Machine-learning estimates, not calculations

CoSi (111) (P213)/La2O2S (0001) (P-3m1) junction / ML-estimated r²SCAN+rVV10 (remark: this method failed a lab check: work of separation) / work of separation 1.34 J/m²